Predictions of a model fitted to DFT for real and hypothetical materials:

Compound  Symmetry  Case  Theory  Remark  Result
amorphous Ga11As11Sb20Te50Se8  -  -  ML-r2SCAN+D3  a learned potential made the glass  estimated gap without tail states 1.09 eV
Mn (manganese)  I-43m  dilute limit of Al doping  ML-r2SCAN  -  heat of solution from its element -0.81 eV
SrMoO4 (strontium molybdate)  I41/a  (1 1 2) slab  ML-r2SCAN  -  surface energy 0.61 J/m2
Y3SbS6  Cmc21  Sb_Y  ML-r2SCAN+rVV10 with HSE06 band edges  further charges may be stable  transition level above valence band (+1/0) 0.37 eV
C4H4O2N2  P21/c  -  ML-r2SCAN+rVV10  -  hole mass 4.1 m_e
Hf3GeO8  I-42m  -  ML-r2SCAN  -  electronic permittivity by r2SCAN 4.52
strontium tantalum ruthenium nitride (Sr3Ta6Ru3N11)  P-3m1  -  ML-r2SCAN  -  estimated band gap 0.00 eV
ErSbS3  Pnma  (001) surface  ML-r2SCAN+rVV10  4f levels left out  ionization energy 6.07 eV
ZrTe2Br5  C2/m  -  ML-r2SCAN+rVV10  -  hole mass 2.08 m_e
LiKSiSe3  P-1  -  ML-r2SCAN+rVV10  -  hole mass 1.78 m_e
film of ScSi on O-terminated diamond (110)  -  -  ML-r2SCAN  -  interface energy -4.09 J/m²
MgGeN2 (magnesium germanium nitride)  Pna21  Ge_N  ML-HSE06  further charges may be stable  transition level above valence band (0/-1) 2.80 eV
junction between ZnTe and GaP0.1875As0.8125 (substrate: ZnTe(110))  -  -  ML-HSE06 with spin–orbit coupling  this method failed a lab check  electron barrier from the first layer into the second -1.45 eV
CoPt on amorphous ZrO2 with 2 O/nm² between them  -  -  ML-r2SCAN  a learned potential made the glass  unrelaxed work of separation 2.24 J/m²
amorphous SiO2/HfO2 with an oxide layer of 50% B and 50% Ge  -  -  ML-r2SCAN  a learned potential made the glass; this method failed a lab check; the HfO2 is largely crystalline  threshold shift -0.146 V
MgZnTeSe  R3m  -  ML-HSE06  -  electronic permittivity 5.68
intermetallic ScNb5Mo6  Immm  -  ML-r2SCAN  -  bulk modulus 201 GPa
monolayer WSi2N4 on ZrSiTe  -  -  ML-r2SCAN+rVV10  -  unrelaxed work of separation 0.29 J/m²
barium strontium yttrium oxide (Ba5SrY4O12)  Cmmm  (0 1 0) slab  ML-r2SCAN  -  ionization energy 3.87 eV
Hf-terminated SrHfO3 (101) covered by Co (0001)  -  -  ML-r2SCAN+rVV10 with HSE06 band edges  -  electron barrier 2.73 eV
Ti2CeSe6  C2/m  -  ML-r2SCAN+rVV10  -  mean electron effective mass 6.5 m_e
Ti2In3B2S4N4  Cmmm  -  ML-HSE06  -  estimated band gap 0.06 eV
potassium actinium sulfide (KAc5S8)  I-4  V_K  ML-r2SCAN with HSE06 band edges  further charges may be stable  transition level above valence band (0/-1) 0.43 eV
AgCuIn2Se4  I-4  (110) surface  ML-r2SCAN  -  surface energy 0.42 J/m2
a-Sc0.8Y0.2O1.5 gate dielectric on AlGaAs2  -  -  ML-r2SCAN with hybrid band edges  a learned potential made the glass; this method failed a lab check  electron barrier 1.29 eV
CsCuMgS2  R3  -  ML-HSE06+D3  -  static dielectric constant 7.4
Mn2Al8Sn3GeW4  I212121  -  ML-r2SCAN  -  plasma frequency 2.11 eV
calcium gallium copper oxide (Ca2Ga2Cu4O7)  P-1  -  ML-HSE06  -  estimated band gap 2.62 eV
Tl(0001) on LaGaO3(120) (orthorhombic perovskite structure)  -  -  ML-r2SCAN+rVV10  this method failed a lab check  work of separation 0.53 J/m²
thallium lanthanum yttrium sulfide (Tl3LaY2S6)  C2/m  V_S  ML-DD-RSH-CAM  further charges may be stable  transition level above valence band (+1/0) 1.53 eV
film of Nb3Au on InGaAs2 (001)  -  -  ML-r2SCAN  -  interface energy 0.43 J/m²
Pt2Si (112) covered by Ag (001)  -  -  ML-r2SCAN+rVV10  this method failed a lab check  work of separation 2.40 J/m²